At the ML-r2SCAN level, Ti₅Co₄In (space group P4/mmm, tetragonal) shows a shear modulus of 74 GPa.

At the ML-r2SCAN level, ZnAl3 (space group Pm-3m) shows a shear modulus of 32.6 GPa.

According to ML-r2SCAN+rVV10, Zr₄BaTe₅ (space group C2/m, monoclinic) has a shear modulus of 33.4 GPa.

At the ML-r2SCAN+U level, Cd₂TeO₄ (space group Pbca, orthorhombic) shows a shear modulus of 24.8 GPa.

At the ML-r2SCAN+rVV10 level, BaZnCl₄ (space group Pbcn, orthorhombic) shows a shear modulus of 10.3 GPa.

According to ML-r2SCAN, Ti₂Ru₄AgGa (space group P4/mmm, tetragonal) has a shear modulus of 84 GPa.

According to ML-r2SCAN, CaTh₄Rh₅ (space group P4/mmm, tetragonal) has a shear modulus of 24.2 GPa.

At the ML-r2SCAN level, CuAlN₂ (space group I4̄2d, tetragonal) shows a shear modulus of 61 GPa.

At the ML-PBEsol level, BaSrMgMoO6 (space group F-43m) shows a shear modulus of 80 GPa.

At the ML-r2SCAN level, Ni₂Pt₉In (space group P4/mmm, tetragonal) shows a shear modulus of 74 GPa.

According to ML-r2SCAN, YRhPd₂ (space group Pmmn, orthorhombic) has a shear modulus of 48.0 GPa.

According to ML-r2SCAN+U, Zr2Tl4Se3O3 (space group Pnma) has a shear modulus of 14.9 GPa.

At the ML-r2SCAN level, Tb₂CaS₄ (space group Cmc2₁, orthorhombic) shows a shear modulus of 36.2 GPa.

At the ML-r2SCAN level, Sc₆Rh₅Zn (space group Immm, orthorhombic) shows a shear modulus of 51 GPa.

At the ML-r2SCAN level, TbTiVN₄ (space group P4/nmm, tetragonal) shows a shear modulus of 90 GPa.

According to ML-r2SCAN, LaPd₄Te₂ (space group P4₂/mnm, tetragonal) has a shear modulus of 29.9 GPa.

According to ML-r2SCAN+rVV10, La₃MnO₆ (space group Cm, monoclinic) has a shear modulus of 50 GPa.

At the ML-r2SCAN level, CaSnSe₂F (space group P4/nmm, tetragonal) shows a shear modulus of 21.6 GPa.

According to ML-r2SCAN+rVV10, AlTeBr (space group Pnma, orthorhombic) has a shear modulus of 11.0 GPa.

According to ML-r2SCAN, Y₂MgGa₂ (space group P4/mbm, tetragonal) has a shear modulus of 45.4 GPa.

According to ML-r2SCAN, Ba2Pd9Hg (space group P-6m2) has a shear modulus of 35.0 GPa.

According to ML-r2SCAN, Cu₃TaTe₄ (space group Pc, monoclinic) has a shear modulus of 20.9 GPa.

According to ML-r2SCAN, RbK₂Cu₂F₇ (space group I4/mmm, tetragonal) has a shear modulus of 24.8 GPa.

At the ML-r2SCAN level, KLi₅AlP₃ (space group P2₁/c, monoclinic) shows a shear modulus of 28.5 GPa.